Machine-learning estimates for materials that may not exist (not first-principles results).

AlGaSb (Al fraction 0.8125)/AlAs interface, coherently strained to (001)-oriented InAs
functional: ML-HSE06+SOC
remark: this method failed a lab check
conduction band offset Ec(AlAs) − Ec(Al0.8125Ga0.1875Sb): -0.6 eV